NaSnSbS3 [P3m1]; ML-r²SCAN; estimated direct band gap 1.07 eV
C11H10Se2O2 [P2_1]; ML-r²SCAN+rVV10; estimated direct band gap 2.81 eV
YZnNO [R-3m]; ML-HSE06; estimated direct band gap 2.60 eV
BSF [P21/m]; ML-r²SCAN+rVV10; estimated direct band gap 3.48 eV
RbRaF3 [Cmcm]; ML-HSE06; estimated direct band gap 7.50 eV
Li3OsH7 [P4_2/mnm]; ML-r²SCAN; estimated direct band gap 3.21 eV
AsPN2O4F12 [P-1]; ML-r²SCAN+rVV10; estimated direct band gap 3.46 eV
LiIn4Al3As6S2 [P-4m2]; ML-HSE06; estimated direct band gap 1.50 eV
HgGa4As4Se [Imm2]; ML-HSE06; estimated direct band gap 0.97 eV
LiBaPO4 [P6_3]; ML-r²SCAN; estimated direct band gap 5.62 eV
MnSbO4 [I41md]; ML-r²SCAN+U; estimated direct band gap 0.69 eV
Rb2Si2Hg2Ge6O19 [Cmc2_1]; ML-r²SCAN; estimated direct band gap 2.99 eV